Estimated by a model fitted to DFT

surrogate r2SCAN+rVV10 predicts that antiperovskite Ti<sub>3</sub>AlN (110) covered by cubic LaRh<sub>2</sub> (100) has a separation work of 4.1 J m⁻².

surrogate r2SCAN+rVV10 gives rhombohedral IrF<sub>3</sub> (10-14) covered by cubic Cs<sub>2</sub>SnCl<sub>6</sub> (100) a separation work of 0.79 J m⁻².

surrogate r2SCAN+rVV10 predicts that cubic LuPd (100) covered by hexagonal Ti (10-11) has a separation work of 3.57 J m⁻².

surrogate r2SCAN+rVV10 gives Fm-3m Ir(111) on Cmmm Nb5B6(010) a separation work of 5.67 J m⁻².